- (001) Sr4Pd3Cu surface (space group #25): ML-LDA surface energy 0.49 J/m²
- RuO2(110)–single-layer WSi2N4 interface: ML-r²SCAN+rVV10 unrelaxed work of separation 0.41 J/m²